Estimated by a model fitted to DFT

CrB(111)/BaMoO₃(100) stack
functional: estimated r²SCAN+rVV10
work of separation per unit area: 2.5 J m⁻²

Ba₃SnO(110)/AlAs(110) stack
functional: estimated r²SCAN+rVV10
remark: this method failed a lab check: work of separation
work of separation per unit area: 0.9 J m⁻²